formula, space group, method, remark, result
Li₄Co₄GeIrO₁₂, C2/m, ML-r²SCAN+U, -, predicted band gap 0.5 eV
Li₄CuNi₃(PO₄)₄, Pm, ML-r²SCAN+U, without LO-TO splitting, highest zone-center phonon frequency 1145 cm⁻¹